ML-HSE06 + SOC gives the AlGaAs (43.75% Al)/GaAsP (37.5% P) heterojunction, strained to GaAs (001) (remark: this method failed a lab check) a VBM of Al0.4375Ga0.5625As relative to GaAs0.625P0.375 of -0.15 eV.

ML-r²SCAN+D3 gives Si0.15Te0.85 glass (remark: a learned potential made the glass) an estimated bandgap energy with band tails omitted of 1.02 eV.